# Approximate values from a learned model for materials that may not exist

With ML-r2SCAN+rVV10 with HSE06 band edges, we obtain for Ca₃SiO(110) (Pnma) with a PbF₂(110) (Fm3̄m) overlayer a valence offset (film less substrate) of -4.16 eV.

With ML-r2SCAN, we obtain for a (0001)-oriented surface of strontium yttrium copper silicide (SrYCu₂Si₂) (P3̄m1, #164) a work function of 1.90 eV.

Calculations on Pm-3m LuMg(100) on P-3m1 La2O3(0001), fit 3 with ML-r2SCAN+rVV10 with HSE06 band edges (remark: this method failed a lab check) yield an electron barrier of 0.86 eV.

With ML-r2SCAN, we obtain for TiNbAs (Pnnm) a bulk modulus of 171 GPa.

Calculations on ScMg2 (C2/m) with ML-r2SCAN yield a predicted band gap of 0.00 eV.

Calculations on Be₂BAsN₄ (Pmn2₁, #31) with ML-r2SCAN yield an electronic permittivity by r2SCAN of 4.67.

With ML-r2SCAN, we obtain for a (0001)-oriented surface of MoTi₃HfAs₄N (P6₃/mmc, #194) an adsorption energy of H by r2SCAN of -0.88 eV.

With ML-r2SCAN, we obtain for Hf5Ga3 on c-BN(001) an interface energy of 3.00 J/m².

Calculations on scandium cobalt phosphide (ScCoP) (Cmmm, #65) with ML-r2SCAN yield a plasma frequency of 2.53 eV.

Calculations on a film of LuNb on a-HfO₂ with ML-r2SCAN (remark: a learned potential made the glass; this method failed a lab check) yield an effective work function of 3.32 eV.

Calculations on bismuth magnesium gallium oxide (BiMgGa₂O₆) (C2/c, #15) with ML-HSE06 yield a predicted band gap of 0.57 eV.

With ML-r2SCAN, we obtain for Sc₂Zr₃CaSb₄N₂ (C2/m, #12) a bulk modulus of 78 GPa.